Neural-network predictions for materials that may not exist:

Formula	Space group	Theory	Formation energy [eV per atom]
La2BiNF	P4mm	ML-r²SCAN	-2.24
YRh2Al5	Immm	ML-r²SCAN	-0.78
Bi2S2Se	P21/m	ML-r2SCAN+rVV10	-0.39
Mn3FeBi4	Pmmm	ML-r²SCAN	0.08
CaMo2B2C	I4/mmm	ML-r²SCAN	-0.26
Li2CoSn5	I212121	ML-r²SCAN	-0.05
Li11Ti7Sn3O26	Pmc21	ML-r²SCAN	-2.67
Sr3PtGe3	C2/m	ML-r²SCAN	-0.79
CrNi4Ir7	P-1	ML-r²SCAN	-0.01
Ac3PbC	Pm-3m	ML-r²SCAN	-0.39
La6Hf18MoO47	Pc	ML-r²SCAN	-3.73
Bi14WO24	I4/m	ML-r²SCAN	-1.38